Estimates, from a fitted model

# ML-estimated c-axis lattice constant [Å]; ML-estimated melting temperature [K]; ML-estimated isotropic shear modulus [gigapascals]
Ba2SiO3F2 (space group I4/m): 8.41 1709 32.8
Y2Cu2Ru (space group P4/mbm): 6.10 1155 32.5
Pr3Ni2Ga2N3 (space group I4/mmm, tetragonal): 16.59 1570 60
La3Se0.7S0.3 (space group I4/mcm, tetragonal): 11.49 1627 24.8
EuPCl (space group P-62m, hexagonal): 6.67 1206 22.6
Nb0.85Ta0.15 (space group P6_3/mmc, hexagonal): 9.27 2580 38.9
CaBe2Ir2 (space group P-3m1, trigonal): 6.22 1737 59
Nd2Rh7B3 (space group P6/mmm, hexagonal): 8.60 1803 61
Ru0.97Rh0.03 (space group P6_3/mmc, hexagonal): 6.17 2472 187
Sn0.9Ga0.1 (space group I4_1/amd, tetragonal): 5.69 472 16.0
Ba2Sm2GeO7 (space group P-42_1m, tetragonal): 6.37 1964 53
Er0.98Y0.02Si1.67 (space group P6/mmm, hexagonal): 6.19 1745 52
K4Mn2PdF12 (space group I4_1/amd, tetragonal): 9.75 991 18.7
Rb0.99Na0.01ClO3 (space group R3m): 8.73 547 9.0
YAlPt2 (space group P6_3/mmc, hexagonal): 8.72 1940 48.1
K3SiF7 (space group P4/mbm, tetragonal): 5.63 893 15.3
SrCu9P4 (space group I4/mcm, tetragonal): 7.22 1320 42.6
Sr3ReFeBiWO12 (space group R-3m, rhombohedral): 22.08 1466 46.8
KIO2 (space group R-3m): 13.01 769 11.7
YZnSi3 (space group I4mm): 11.87 1251 52
Sr2CaSi2O7 (space group P-42_1m, tetragonal): 6.06 1924 46.7
Ga6Mn6Zr (space group P6/mmm, hexagonal): 5.92 1379 74
Ag0.4Mo0.6B2 (space group P6/mmm): 8.80 2032 134
Ag3Si2S6 (space group P-31c): 9.55 991 13.3